formula	space group	theory	magnetisation [T]
ScPt4Co5	P4/mmm	ML-DFT (r2SCAN)	0.853